Machine-learning estimates, not calculations

1. rhombohedral Ni3Se2(10-11)/rhombohedral Ba3Nb2O8(0001) junction: surrogate r2SCAN+rVV10 (remark: this method failed a lab check: work of separation) work of separation 0.35 J/m^2
2. Cmcm MgTi2O5(001) on Fm-3m LiF(100): surrogate r2SCAN+rVV10 work of separation 0.5 J/m^2
3. C15 LuIr2(100)/tetragonal CaO2(001) junction: surrogate r2SCAN+rVV10 (remark: this method failed a lab check: work of separation) work of separation 4.21 J/m^2
4. tetragonal NbP(101)/rhombohedral RbLuO2(10-14) junction: surrogate r2SCAN+rVV10 (remark: this method failed a lab check: work of separation) work of separation 0.71 J/m^2
5. Cu(001) on Nb-ended NbB2(0001) (aluminium diboride structure): surrogate r2SCAN+rVV10 (remark: this method has passed no lab check, and failed one on pairs that react) work of separation 4.55 J/m^2
6. Sr(001) bonded to Al-terminated aluminium diboride-structured AlB2(0001): surrogate r2SCAN+rVV10 (remark: this method has passed no lab check, and failed one on pairs that react) work of separation 1.41 J/m^2
7. trigonal GaPO4(0001)/rhombohedral IrF3(0001) junction: surrogate r2SCAN+rVV10 work of separation 1.95 J/m^2
8. rhombohedral Ti2O3(11-20)/tetragonal Sn(110) junction: surrogate r2SCAN+rVV10 work of separation 0.84 J/m^2
9. tetragonal ThOS(001)/cubic Na2Se(111) junction: surrogate r2SCAN+rVV10 work of separation 0.29 J/m^2
10. cubic TiNiSn(110)/trigonal CuScS2(11-20) junction: surrogate r2SCAN+rVV10 work of separation 1.69 J/m^2
11. I4/m Nb4N5(100) on Pnma SnSe(100): surrogate r2SCAN+rVV10 (remark: this method failed a lab check: work of separation) work of separation 0.89 J/m^2
12. Cmce KO(111) on P212121 BaSiO3(001): surrogate r2SCAN+rVV10 work of separation 0.46 J/m^2